Machine-learning estimates, not calculations

| Crystal | Case | Theory | Remark | Result |
|---|---|---|---|---|
| ferroelectric orthorhombic HfO2 | tellurium–strontium defect pair (Te_O–Sr_Hf) | ML-HSE06 hybrid DFT | shallow levels aren't counted | (2+/0) charge transition level above the VBM 1.69 eV |
| m-ZrO2 | nitrogen–chromium defect pair (N_i–Cr_i) | ML-HSE06 hybrid DFT | shallow levels aren't counted | (-/2-) charge transition level above the VBM 4.54 eV |